Machine-learning estimates, not calculations

Ca2AsI(10-14)/tetragonal PbTiO3(100) by surrogate r2SCAN+rVV10 -> work of separation 1 J/m²
F-43m YNiSb(110) on P21/c Sr2B2O5(001) by surrogate r2SCAN+rVV10 -> work of separation 1 J/m²
Hf2Te(100)/cubic C(110) by surrogate r2SCAN+rVV10 (remark: this method failed a lab check: work of separation) -> work of separation 3.2 J/m²
P4/mbm Mo3B2(100) on I41md NbP(001) by surrogate r2SCAN+rVV10 -> work of separation 4.4 J/m²